ML estimates for possibly hypothetical materials (not calculations)

Pd2PtAu9 (P4/mmm) was studied in ML-r²SCAN, where its imaginary part of the interband dielectric function at 1 eV equals 13.3.
MoOF4 (molybdenum oxytetrafluoride) (I4, #79) was studied in ML-r2SCAN+rVV10 and r2SCAN, where its maximum d33 over all directions equals 20.8 pC/N.
HgMgTe2 (P-4m2, #115) was studied in ML-r2SCAN+rVV10, where its transverse contraction ratio equals 0.356.
Within ML-r²SCAN, Ag2Ni3ZnMg3 (P-62m, #189) is found to have an ε″(633 nm) of 15.7.
P7H5 (P21/c, #14) was studied in ML-r2SCAN+rVV10, where its cohesive energy (E_coh) equals 3.11 eV/atom.
SbSeO5 (P1, #1) was studied in ML-r2SCAN+rVV10, where its stiffness matrix element C66 equals 23.4 GPa.
Within ML-r2SCAN+U, NiBa2PO6 (Fm-3m, #225) is found to have a R at λ = 650 nm of 5.7 %.
Within ML-r²SCAN, Ti5Al2P3 (R-3m, #166) is found to have an average volume per atom of 15.8 Å^3/atom.